Surrogate-model predictions for possibly hypothetical materials (not calculations).

Ca3Y4O9 (calcium yttrium oxide) (P63mc, No. 186) / ML-r²SCAN0 / optical permittivity ε_opt 3.3
inverse spinel In2MgO4 (Imma, No. 74) / ML-DFT (r2SCAN) / optical permittivity ε_opt 3.9
CaTl2P2 (calcium thallium phosphide) (P63/mmc, No. 194) / ML-DFT (r2SCAN) / optical permittivity ε_opt 13
TiGeSe6 (C2/m, No. 12) / ML-DFT (r2SCAN) / ε∞ (r2SCAN) 15
Ca2OS (P4/nmm, No. 129) / ML-DFT (r2SCAN) / optical permittivity ε_opt 4.2
Cs3SbO4 (P2/c, No. 13) / ML-hybrid DFT (HSE06) / optical permittivity ε_opt 3.1
Tb2Mg3Ti2O10 (terbium magnesium titanium oxide) (R32, No. 155) / ML-PBEsol+U / optical permittivity ε_opt 4.6
CrNbO4 (C2/m) / ML-r²SCAN+U and HSE06 / optical permittivity ε_opt 4.5
RbTaO3 (rubidium tantalum oxide) (P21/c, No. 14) / ML-DFT (r2SCAN) / ε∞ (r2SCAN) 3.4
Li3CrO4 (P2/c) / ML-DFT (r2SCAN) / optical permittivity ε_opt 5.7
ordered Na0.6Li0.4GaS2 (P-1, No. 2) / ML-hybrid DFT (HSE06) / optical permittivity ε_opt 4.3
NaLiCoO3 (sodium lithium cobalt oxide) (C2/c, No. 15) / ML-DFT (r2SCAN) / ε∞ (r2SCAN) 5.8
Y2AlGaO6 (P1) / ML-HSE06, on the structure from r²SCAN / optical dielectric constant ε∞ calculated with HSE06 3.7
SrMo4O16P2 (I-42m, No. 121) / ML-r²SCAN+U / optical permittivity ε_opt 3.7
aurivilliusite (Hg2OI) / ML-DFT (r2SCAN) / ε∞ (r2SCAN) 6.7
BaGe(CO3)2 (R-3) / ML-hybrid DFT (HSE06) / optical permittivity ε_opt 3.0
MnAlTe2 (P-4m2) / ML-hybrid DFT (HSE06) / optical permittivity ε_opt 7.1
C4H4N8 (P21/c) / ML-r²SCAN and r²SCAN+rVV10 / optical permittivity ε_opt 3.1
Zn4BeO5 (zinc beryllium oxide) (I-4, No. 82) / ML-DFT (r2SCAN) / optical permittivity ε_opt 4.0
ZrSr2Se4 (zirconium strontium selenide) (Pbam, No. 55) / ML-DFT (r2SCAN) / ε∞ (r2SCAN) 6.6
BaGa6Fe2S13 (barium gallium iron sulfide) (P2/m, No. 10) / ML-hybrid DFT (HSE06) / optical permittivity ε_opt 5.8
HfMn4Al6F30 (hafnium manganese aluminum fluoride) (P-3m1, No. 164) / ML-r²SCAN+U and HSE06 / optical permittivity ε_opt 2.0
PbB12O19 (P63/mmc, No. 194) / ML-hybrid DFT (HSE06) / optical permittivity ε_opt 2.6
ZnVO3 (zinc vanadium oxide) (Cmcm, No. 63) / ML-hybrid DFT (HSE06) / optical permittivity ε_opt 3.4